According to ML-r2SCAN, orthorhombic Ca2AgF5 [Cmcm] (T = 300 K) has a κL (isotopically pure) of 2.46 W/m·K.
According to ML-r2SCAN+rVV10, orthorhombic ZrBi2S5 [Cmcm] (T = 300 K) has a κL (isotopically pure) of 1.89 W/m·K.
At the ML-r2SCAN level, monoclinic Sc2Se2S [C2/m] shows a r2SCAN-BTE orientationally averaged lattice thermal conductivity at room temperature in the isotopically pure limit of 4.5 W/m·K.
According to ML-r2SCAN, monoclinic Cu5NaAs2S8 [Pm] (T = 300 K) has a κL (isotopically pure) of 1.33 W/m·K.
According to ML-r2SCAN+rVV10, HgIn4P4S [I-4] (at 300 K) has a κL (isotopically pure) of 4.4 W/m·K.
At the ML-r2SCAN level, cubic manganese(IV) oxide [I-43m] shows a r2SCAN-BTE orientationally averaged lattice thermal conductivity at room temperature in the isotopically pure limit of 42 W/m·K.
According to ML-r2SCAN, cubic manganese disulphide [I-43m] (T = 300 K) has a κL (isotopically pure) of 21.2 W/m·K.
According to ML-r2SCAN, Rb2AuGaH6 [I-4] (temperature: 300) has a r2SCAN-BTE orientationally averaged lattice thermal conductivity at room temperature in the isotopically pure limit of 0.71 W/m·K.
At the ML-r2SCAN+rVV10 level, CsLiAs2Bi2Sb6 [Pm] (temperature: 300) shows a r2SCAN-BTE orientationally averaged lattice thermal conductivity at room temperature in the isotopically pure limit of 0.91 W/m·K.
At the ML-r2SCAN level, ZnInGa2As3Se [Pmm2] (temperature: 300) shows a r2SCAN-BTE orientationally averaged lattice thermal conductivity at room temperature in the isotopically pure limit of 13.2 W/m·K.
According to ML-r2SCAN, ZnGa2SiN4 [P63/mmc] has a r2SCAN-BTE orientationally averaged lattice thermal conductivity at room temperature in the isotopically pure limit of 58 W/m·K.
At the ML-r2SCAN level, cubic Er2SrO4 [Fd-3m] (T = 300 K) shows a κL (isotopically pure) of 12.6 W/m·K.
At the ML-r2SCAN level, LiCaGa3N4 [I41/a] shows a r2SCAN-BTE orientationally averaged lattice thermal conductivity at room temperature in the isotopically pure limit of 3.9 W/m·K.
At the ML-r2SCAN level, monoclinic CrAgO4 [P2_1/c] (T = 300 K) shows a κL (isotopically pure) of 1.92 W/m·K.
According to ML-r2SCAN, orthorhombic magnesium orthostannate [Imma] (T = 300 K) has a κL (isotopically pure) of 24.4 W/m·K.
According to ML-r2SCAN, BaZnV2O7 [P21/c] (at 300 K) has a κL (isotopically pure) of 1.20 W/m·K.